crystal  space group  functional  result
Na2 S3  Cmc2₁, No. 36  ML-r2SCAN meta-GGA  optical dielectric constant calculated with r2SCAN 4.5
Br6 Rb2 Sn1  I222, No. 23  ML-r2SCAN meta-GGA  electronic dielectric constant 3.2
H4 Mg1 Rb2  Pnma, No. 62  ML-HSE06 hybrid DFT  electronic dielectric constant 2.7
Ga1 Hf2 In1 N6 Si1  Pc, No. 7  ML-HSE06 hybrid DFT  electronic dielectric constant 5.6
GeMnAsS3  P21/c  ML-r2SCAN+rVV10 and HSE06  electronic dielectric constant 7.0
Gd3 In3 Mo1 O12  R3̄c, No. 167  ML-r2SCAN meta-GGA  electronic dielectric constant 5.1
Ba1 Ca3 Fe1 O8  C2/m, No. 12  ML-r2SCAN+U and PBEsol+U  electronic dielectric constant 5.7
In2CoCuPtS6  C2/m  ML-r2SCAN meta-GGA  optical dielectric constant calculated with r2SCAN 14
SrPdIrO6  P312  ML-HSE06 hybrid DFT  electronic dielectric constant 6.4
Ge1 O3 Te1  Pnma, No. 62  ML-HSE06 hybrid DFT  electronic dielectric constant 5.0
Ir1 O2 Se2 Ti1  P3₂21, No. 154  ML-PBE0  electronic dielectric constant 11
Co1 F4 Li1  P2₁/c, No. 14  ML-PBEsol+U  electronic dielectric constant 3.1